ML-r2SCAN+rVV10 with HSE06 band edges predicts that Fd-3m C(100) on I-4 Cu2ZnSnS4(100) has a valence offset (film less substrate) of -0.72 eV.
an ML model of a dielectric-dependent hybrid + spin-orbit coupling gives the β-(Al$_{0.125}$Ga$_{0.875}$)$_{2}$O$_{3}$/β-Al$_{0.5}$In$_{0.5}$GaO$_{3}$ heterojunction, pseudomorphic on β-Ga$_{2}$O$_{3}$($\bar{2}$01) (remark: this method failed a lab check) an electron barrier from the first layer into the second of -0.07 eV.
ML-r²SCAN predicts that Ta$_{2}$Si (I4/mcm) has a mean linear thermal expansion at 300 K of 5.6 ppm/K.
ML-r2SCAN+rVV10 predicts that C38H34Br2P2Hf (P-1) has a hole mass of 11.4 m_e.
ML-r²SCAN gives Y$_{5}$ZnW$_{2}$SeO$_{16}$ (C2/m) an energy of formation of -2.90 eV/atom.
ML-BEEF-vdW, on RPBE's structures predicts that the Y$_{2}$NiSi$_{2}$ (010) surface (C2/m) has an adsorption energy of O by BEEF-vdW of -2.52 eV.
ML-HSE06 + spin-orbit coupling gives the AlGaAs (6.25% Al)/In$_{0.625}$Ga$_{0.375}$As$_{0.5}$P$_{0.5}$ heterojunction, pseudomorphic on InP(001) (remark: this method failed a lab check) a hole barrier from the first layer into the second of 0.29 eV.
ML-r2SCAN+rVV10 predicts that BaZn4S5 (P213) has a shear modulus of 27.9 GPa.
ML-r2SCAN+rVV10 gives Ir$_{19}$Ga$_{2}$Te$_{30}$Cl$_{6}$ (I4mm) a bulk modulus of 66 GPa.
ML-r²SCAN gives Mg$_{2}$TaN$_{3}$ (Cmcm) an electronic permittivity by r2SCAN of 5.64.
ML-HSE06 + spin-orbit coupling gives In0.25Ga0.75As0.1875Sb0.8125/In0.25Al0.75As0.125Sb0.875 on Al0.9375Ga0.0625Sb(001) (remark: this method failed a lab check) a hole barrier from the first layer into the second of 0.32 eV.
ML-r2SCAN+rVV10 gives the (103) surface of MnSc2Se4 (I-42m) a surface energy of 0.62 J/m2.
ML-r²SCAN predicts that the cadmium–titanium anti-site defect pair in Cd$_{4}$Ti$_{3}$O$_{10}$ (Pbca) (charge: 0) has an energy to exchange two nearby atoms of 1.33 eV.
ML-r2SCAN+rVV10 gives BiTeSe$_{4}$ (C2) an estimated band gap of 0.67 eV.
ML-r²SCAN predicts that MnFe$_{4}$Pd (F$\bar{4}$3m) has an estimated band gap of 0.00 eV.
ML-r2SCAN+U predicts that SrScV$_{5}$FeBO$_{18}$ (P2$_{1}$) has a hole mass of 16.3 m_e.
ML-r²SCAN gives NbIr on In$_{2}$AsP(001) an interface energy of 0.71 J/m².
ML-r²SCAN predicts that the Ru$_{7}$Bi$_{9}$O$_{32}$ (010) surface (Fmm2) has a surface energy of 0.71 J/m2.
ML-r²SCAN predicts that Hf$_{2}$TaTi$_{2}$N$_{5}$ (C2/m) has a bulk modulus of 291 GPa.
ML-r2SCAN and r2SCAN+rVV10 gives Mg$_{2}$HgCdSe$_{4}$ (I$\bar{4}$2m) a static permittivity of 10.0.
ML-r²SCAN gives La-doped Ir at 450 K a free energy of segregation to grain boundaries of -2.18 eV.
ML-r2SCAN+rVV10 predicts that a CuAu(101)/ditantalum silicide (112) stack (remark: this method failed a lab check) has a work of separation of 3.28 J/m².
ML-r2SCAN+rVV10 gives the Ag$_{5}$As$_{4}$Se$_{4}$S$_{5}$ (310) surface (I4/mmm) a work function of 5.08 eV.
ML-r²SCAN predicts that a neutral O vacancy in Sr2LaSc3ZnGeO11 (P3m1) (O-rich) has a defect formation energy of 4.46 eV.
ML-r2SCAN+rVV10 predicts that amorphous As46S54 (remark: a learned potential made the glass) has a Young's modulus of 15.2 GPa.
ML-r2SCAN+rVV10 gives Ac$_{3}$AlSe$_{6}$ (Cmc2$_{1}$) a mean electron mass of 0.72 m_e.
ML-r²SCAN gives a Zr$_{3}$Y/zirconia stack (remark: a learned potential made the glass; this method failed a lab check) an effective work function of 3.63 eV.
ML-r2SCAN+rVV10 predicts that C$_{6}$K$_{6}$Pt$_{2}$N$_{2}$O (P4mm) has an energy of formation of -0.36 eV/atom.
ML-r2SCAN+U gives the RbVTeO$_{6}$ (121) surface (Ima2) (from the bulk band edges) an ionization energy of 7.31 eV.
ML-r2SCAN+rVV10 predicts that 31.2Al$_{2}$O$_{3}$·28.8Y$_{2}$O$_{3}$·40GeO$_{2}$ glass (remark: a learned potential made the glass) has a formation energy of -3.06 eV/atom.
ML-r²SCAN gives PtCuZn$_{3}$Sn$_{2}$ (P6$_{3}$/mmc) a plasma frequency of 5.68 eV.
ML-r²SCAN predicts that Ti$_{3}$Au on zinc sulfide (001) has an interface energy of -0.17 J/m².